Estimates, from a fitted model

Table. ML-estimated polycrystalline Poisson's ratio.
V3H16C3N2: 0.27
ZrGe0.2275N0.6825: 0.25
TiZnSb2Ir2: 0.33
Ce6V4C7N3: 0.27
Gd2LaMg2Ni8: 0.31
AgCdInSe3: 0.38
Ga2C: 0.22